Estimated by a model fitted to DFT

When Fm-3m SrO(100) on C2/c LuNbO4(010) is calculated with ML-r²SCAN+rVV10, the ideal work of separation is 0.74 J/m².
When Cmcm Hf3AlN(021)/R-3m MgAl2Se4(0001) is calculated with ML-r²SCAN+rVV10 (remark: this method failed a lab check: work of separation), the ideal work of separation is 0.84 J/m².
We ran ML-r²SCAN+rVV10 on Pm-3m LaSn3(110) on I-42d AgGaTe2(101) (remark: this method failed a lab check: work of separation) and found that its ideal work of separation is 1.04 J/m².
When Pm-3m PrB6(111) on Im-3m Li(110) is calculated with ML-r²SCAN+rVV10, the ideal work of separation is 1.56 J/m².
We ran ML-r²SCAN+rVV10 on P63/mmc Ho(10-10) on P4/nmm LaOCl(001) (remark: this method failed a lab check: work of separation) and found that its ideal work of separation is 0.57 J/m².
When C2/m CoGe(001)/I4/m Hf5Te4(110) is calculated with ML-r²SCAN+rVV10, the ideal work of separation is 2.32 J/m².
We ran ML-r²SCAN+rVV10 on Fm-3m TiN(100)/P213 RuSi(100) (remark: this method failed a lab check: work of separation) and found that its ideal work of separation is 2.33 J/m².
When the Cu(001)–Mo-terminated MoB2(0001) (rhombohedral MoB2 structure) interface is calculated with ML-r²SCAN+rVV10 (remark: this method has passed no lab check, and failed one on pairs that react), the ideal work of separation is 4.19 J/m².